These calculated values have been blurred a little, so none is exact.

Approximate DFT-HSE06 predicts the pair binding energy (neutral pair from neutral constituents, positive = bound) for Al on Ga's site next to a vacancy of N in wurtzite GaN (P63mc) to be about -0.55 eV.
Based on approximate DFT-HSE06, the pair binding energy (neutral pair from neutral constituents, positive = bound) for a complex of W incorporated on the In sublattice and Ga incorporated on the In sublattice in c-In2O3 is estimated at 0.41 eV.
Approximate DFT-HSE06 puts the pair binding energy (neutral pair from neutral constituents, positive = bound) for a complex of antisite N on the B sublattice and C incorporated on the B sublattice in h-BN at 0.52 eV.
Note on a complex of P incorporated on the Te sublattice and Ga incorporated on the Cd sublattice in CdTe: pair binding energy (neutral pair from neutral constituents, positive = bound) with approximate DFT-HSE06 is about 2.2 eV.
The pair binding energy (neutral pair from neutral constituents, positive = bound) that approximate DFT-HSE06 assigns to a complex of Zn incorporated on the In sublattice and Be incorporated on the In sublattice in InP (remark: the host may rearrange around Be_In–Zn_In(0)) is about 0.58 eV.
Note on a complex of an O interstitial defect and B incorporated on the C sublattice in 4H-SiC: pair binding energy (neutral pair from neutral constituents, positive = bound) with approximate DFT-HSE06 is 2.2 eV.
